Machine-learning estimates, not calculations

According to surrogate DFT-HSE06, a Ge vacancy adjacent to a substitutional Bi atom in Ge-I has a complex binding energy (positive means attraction) for p-type limit, EF = Ev of 1.16 eV.
According to ML-estimated DFT-HSE06, an interstitial Ni atom adjacent to Mo on the Hf site in hafnon (HfO4Si) has a complex binding energy (positive means attraction) for Mo_Hf′′ + Ni_i′′ ⇌ (Mo_Hf–Ni_i)′′′′ of 0.72 eV.
At the ML-DFT-HSE06 level, C on the La site adjacent to B on the Al site in rhombohedral perovskite AlLaO3 shows a complex binding energy (positive means attraction) for n-type limit, EF = Ec of 0.63 eV.
At the estimated DFT-HSE06 level, Zn on the Si site adjacent to F on the O site in alpha-quartz O2Si (space group #154) shows a complex binding energy (positive means attraction) for neutral defects of 6.48 eV.